Estimates, from a fitted model

Columns: ML-estimated C11 [GPa]; ML-estimated volume per atom V₀ [Å³ per atom]
Tl0.8Ga0.2 45 27.2
Te₀.₉₅S₀.₀₅ 33 33.4
Ca₇Ge₃B₄O₁₉ 180 11.71
Nb₂HoB₂C [I4/mmm] 370 12.84
K₂PdBr₆ (potassium hexabromopalladate(IV)) 22 30.1
SrH₂O₂ 90 11.96
ordered Cs₀.₅Rb₀.₅Cl 37 35.8
Ba₅P₃O₁₂F [P6₃/m] 110 16.19
Pb₄Nb₅ 170 21.0
Ba3MgNb2S9 [Pm-3m] 100 23.8
VNbW 330 15.99
MnGaCu2 [Fm-3m] 120 13.17
ErK₃I₆ [Fm-3m] 23 44.3
BeNa₃F₅ 71 12.05
Fe₂Mo₃S₁₂ 74 21.5
CeCaO₃ 230 14.64
Rh₀.₉₂La₀.₀₈ 340 15.31
Ni₂.₇Co₀.₃MnSb₂O₉ 280 10.79
AlSe (aluminum monoselenide) 100 24.3
NiV₃ 330 13.01
HfCu0.38Al1.62 240 17.00
Au₀.₉Pd₀.₁ 210 16.66
Ir₀.₉₆V₀.₀₄ [Fm-3m] 557 14.13
Pb₃MgNb₂S₀.₉O₈.₁ 130 14.67